ML estimates for possibly hypothetical materials (not simulated directly)

Q: What does ML-r²SCAN with HSE06 band edges give for a Zn-on-S antisite defect in yttrium zinc sulfide Y$_{2}$ZnS$_{4}$ in Pnma (optimal growth conditions for forming the defect) (remark: further charges may be stable)?
A: The formation energy with Fermi level in mid gap is 1.74 eV.

Task: estimate the ML-r²SCAN+rVV10 result for CsAt7 in Ama2.
Answer: hole mass 0.81 m_e

Q: What does ML-r2SCAN give for the Mg-Co-Sn compound MgCo$_{2}$Sn$_{2}$ in Pmmn?
A: The predicted band gap is 0.00 eV.

Q: What does ML-HSE06 give for Y$_{7}$TmNb$_{8}$O$_{8}$N$_{16}$ in P1 (remark: 4f levels left out)?
A: The predicted band gap is 2.42 eV.